# Properties predicted by machine learning

tetragonal Cu₂CoP (P4/mmm, No. 123) by ML-r²SCAN → reflectivity for light of wavelength 450 nm 47.7 %
tetragonal Sr₄PdNi (P4/mmm, No. 123) by ML-r²SCAN → reflectivity for light of wavelength 450 nm 47.2 %
rhombohedral CaPd₄GaAl₂ (R3̄m, No. 166) by ML-r²SCAN → reflectivity for light of wavelength 450 nm 46.9 %
orthorhombic Eu₂Th₄Cd₇ (P222₁, No. 17) by ML-r²SCAN → reflectivity for light of wavelength 450 nm 61.0 %
CaYAl6SiNi (P4mm) by ML-r²SCAN → reflectivity for light of wavelength 450 nm 57.4 %
cubic Pa₂Ir₆B (Fm3̄m, No. 225) by ML-r²SCAN → reflectivity for light of wavelength 450 nm 55.1 %
LaO2AgBi (P21/m) by ML-r²SCAN → reflectivity for light of wavelength 450 nm 27.8 %
monoclinic Ca₅Zn₆InGeAs₃ (Pm, No. 6) by ML-r²SCAN → reflectivity for light of wavelength 450 nm 50.4 %
cubic Sr₄Ge₃TaO₁₂ (Im3̄m, No. 229) by ML-r2SCAN+U → reflectivity for light of wavelength 450 nm 9.9 %
CaMg2Ir (Pnma) by ML-r²SCAN → reflectivity for light of wavelength 450 nm 53.2 %
monoclinic Ca₄BiPS₂ (P2/m, No. 10) by ML-r2SCAN+rVV10 → reflectivity for light of wavelength 450 nm 25.9 %
monoclinic Ni₂SnTe₃ (P2₁, No. 4) by ML-r2SCAN+rVV10 → reflectivity for light of wavelength 450 nm 52.3 %
tetragonal La₃Au₂ (P4/mbm, No. 127) by ML-r²SCAN → reflectivity for light of wavelength 450 nm 53.7 %
rhombohedral Pr₅Cu₂B₆ (R3̄m, No. 166) by ML-r²SCAN → reflectivity for light of wavelength 450 nm 48.9 %
Sr2ZrVS6 (Fm-3m) by ML-r²SCAN → reflectivity for light of wavelength 450 nm 31.2 %
tetragonal YMgIn₆ (P4/mmm, No. 123) by ML-r²SCAN → reflectivity for light of wavelength 450 nm 77.4 %
hexagonal Sc₃RuIn₃Sn₂ (P6̄2m, No. 189) by ML-r²SCAN → reflectivity for light of wavelength 450 nm 53.2 %
V5Pd2Au4 (I4/mmm) by ML-r²SCAN → reflectivity for light of wavelength 450 nm 55.0 %
orthorhombic Y₃Mg (Pmmn, No. 59) by ML-r²SCAN → reflectivity for light of wavelength 450 nm 54.5 %
HoTl (Pm-3m) by ML-r²SCAN → reflectivity for light of wavelength 450 nm 62.8 %
tetragonal Ca₃Cu₂ (P4/mbm, No. 127) by ML-r²SCAN → reflectivity for light of wavelength 450 nm 60.1 %
tetragonal ZnCIr₂ (P4/mmm, No. 123) by ML-r²SCAN → reflectivity for light of wavelength 450 nm 50.7 %
tetragonal YCoN (P4/nmm, No. 129) by ML-r2SCAN+rVV10 → reflectivity for light of wavelength 450 nm 37.9 %
tetragonal ZrRhPtZn (I4̄m2, No. 119) by ML-r²SCAN → reflectivity for light of wavelength 450 nm 50.3 %